Estimated by a model fitted to DFT

With ML-estimated r2SCAN+rVV10, we obtain for R-3m RbLaS2 (10-14) grown on P-31m BaSb2O6 (11-20) an ideal work of separation (W_sep) of 0.7 J/m^2.

Calculations on P6_3/mcm Nb5N6 (0001) grown on P-6m2 InSe (0001) with ML-estimated r2SCAN+rVV10 (remark: this method failed a lab check: work of separation) yield an ideal work of separation (W_sep) of 1.3 J/m^2.